Machine-learning estimates (not calculations).

LaDyAl6Zn5Au5 (space group I4/mmm); ML-r²SCAN; intrinsic resistivity at 300 K 16.7 μΩ-cm
Lu12V4Sb4Te9Se8 (space group Cmmm); ML-r²SCAN; intrinsic resistivity at 300 K 90 μΩ-cm
Fe5Hf (space group #87); ML-GGA-PBEsol; intrinsic resistivity at 300 K 20.3 μΩ-cm
MgNi2 (space group #194); ML-PBEsol + spin-orbit coupling; intrinsic resistivity at 300 K 15.3 μΩ-cm
TiSiAs (space group #129); ML-r²SCAN; intrinsic resistivity at 300 K 20.1 μΩ-cm
BaGa4BiAu4 (space group #111); ML-r²SCAN; intrinsic resistivity at 300 K 37.1 μΩ-cm
Hf4MgSc3Mn8 (space group P4mm); ML-GGA-PBEsol; intrinsic resistivity at 300 K 89 μΩ-cm
ScFe2P2 (space group #129); ML-r²SCAN; intrinsic resistivity at 300 K 59 μΩ-cm